## Pmn21 Cu2MgSiS4(010) on F-43m BP(110)
ML-r²SCAN+rVV10 results
remark: this method failed a lab check
work of separation: 0.6 J/m²

## ScNi2 (100) deposited on Fe3Al2Si4 (021)
ML-r²SCAN+rVV10 results
remark: this method failed a lab check
work of separation: 4.0 J/m²

## BaCu2O2 (001) deposited on Cu3Sn (001)
ML-r²SCAN+rVV10 results
remark: this method failed a lab check
work of separation: 1.5 J/m²

## In (110) deposited on YScO3 (001)
ML-r²SCAN+rVV10 results
remark: this method failed a lab check
work of separation: 0.8 J/m²

## Pm-3m TbZn(110) on Fm-3m SrS(100)
ML-r²SCAN+rVV10 results
remark: this method failed a lab check
work of separation: 0.8 J/m²

## CaF2 (111) deposited on SnS2 (0001)
ML-r²SCAN+rVV10 results
remark: this method failed a lab check
work of separation: 0.2 J/m²

## P-43m Cu3VS4(100) on Cmce P(010)
ML-r²SCAN+rVV10 results
remark: this method failed a lab check
work of separation: 0.6 J/m²

## P-6m2 WN(10-10) on F-43m GaAs(110)
ML-r²SCAN+rVV10 results
remark: this method failed a lab check
work of separation: 0.5 J/m²

## Pbam Y4C5(100) on R-3m Rb2O(0001)
ML-r²SCAN+rVV10 results
remark: this method failed a lab check
work of separation: 0.3 J/m²

## Pm-3m RbCaF3(110) on I-42d CuAlS2(101)
ML-r²SCAN+rVV10 results
remark: this method failed a lab check
work of separation: 1.1 J/m²

## NbC (100) deposited on Ba4As2O (001)
ML-r²SCAN+rVV10 results
remark: this method failed a lab check
work of separation: 0.8 J/m²

## BaSnO3 (110) deposited on Bi2S3 (100)
ML-r²SCAN+rVV10 results
remark: this method failed a lab check
work of separation: 0.8 J/m²

## Pm-3m BaMoO3(100) on P2/c ZnWO4(111)
ML-r²SCAN+rVV10 results
remark: this method failed a lab check
work of separation: 1.6 J/m²

## P6222 NbSi2(0001) on Pn-3m SiC2N4(100), fit 2
ML-r²SCAN+rVV10 results
remark: this method failed a lab check
work of separation: 1.5 J/m²

## InGaSb2 (001) [zincblende (100)] deposited on Bi2Ti4O11 (201)
ML-r²SCAN+rVV10 results
remark: this method failed a lab check
work of separation: 0.5 J/m²

## Ti3AlC (110) deposited on CuAlSe2 (110)
ML-r²SCAN+rVV10 results
remark: this method failed a lab check
work of separation: 2.7 J/m²